Machine-learning estimates, not calculations

ML-r2SCAN+rVV10 run on MoS₂(0001) (R3m) with an InP(111)B (F-43m) overlayer finished: work of separation = 0.26 J m⁻²
ML-r2SCAN+rVV10 run on Sr(111) on SrF2(110) (fluorite structure) (remark: this method failed a lab check: a work of adhesion's change between two substrates) finished: work of separation = 0.52 J m⁻²